Surrogate-model predictions

ML-HSE gives an interstitial Mn atom paired with a S-on-O substitution in cubic Sc2O3 a binding energy Eb (S_O⁰ + Mn_i⁺² ⇌ (S_O–Mn_i)⁺², energy released on pairing) of 0.41 eV.